# Neural-network predictions for real and hypothetical materials (not simulated directly)

| crystal | symmetry | theory | largest spin moment within a sphere [μB] |
|---|---|---|---|
| Ca₂CrTa₂O₈ | P1̄, No. 2 | ML-r²SCAN+U | 3.07 |
| CsSr₆UFe₂O₁₃ | P1̄, No. 2 | ML-r²SCAN+U | 3.75 |
| Cu2PtRuO5 | P2/m | ML-r2SCAN | 0.85 |
| Hf₂₁Al₇Ni₁₂ | C2/m, No. 12 | ML-r2SCAN | 0.27 |
| PuRuSi4 | Pbam | ML-r2SCAN | 4.80 |
| Sc₂CrCo₂ | Immm, No. 71 | ML-r2SCAN | 2.31 |
| Bi₂FeScO₆ | P2₁, No. 4 | ML-r2SCAN | 3.83 |
| Hf2Ta2AlCdFe5 | R-3 | ML-r2SCAN | 1.85 |
| Ta₄IrPd₄Pt₇ | P2/m, No. 10 | ML-r2SCAN | 0.27 |
| VGeSe2 | P63/mmc | ML-r2SCAN | 1.11 |
| Mn2Rh5SiB2 | P4/mbm | ML-r2SCAN | 4.13 |
| Cs₂BeVS₄ | Fddd, No. 70 | ML-r²SCAN+rVV10 | 0.71 |
| Sc₂MoGaSe | P4/nmm, No. 129 | ML-r2SCAN | 0.28 |
| Ba3Ni2Mn2O5S2 | I4/mmm | ML-r2SCAN | 3.84 |
| Ti₆AlGaNi | P6̄2m, No. 189 | ML-r2SCAN | 0.51 |
| Ca₃RuN₃ | Cmcm, No. 63 | ML-r2SCAN | 0.52 |
| Ca₇Ru₂O₁₂ | R32, No. 155 | ML-r2SCAN | 1.55 |
| Zr6CrS2 | P-62m | ML-r2SCAN | 2.34 |
| La₂CoC | P2₁/m, No. 11 | ML-r2SCAN | 0.98 |
| ZnCr₂CoO₅ | P6₃/m, No. 176 | ML-r²SCAN+U | 2.60 |
| U₇Cu₁₄Si₁₄Bi₂Pd | P3̄m1, No. 164 | ML-r2SCAN | 2.27 |
| PbCo(SO₄)₂ | C2/m, No. 12 | ML-r²SCAN+U | 2.63 |
| Lu₆RuAl | I4/mmm, No. 139 | ML-r2SCAN | 0.28 |
| NiCoSn | P63/mmc | ML-r2SCAN | 1.66 |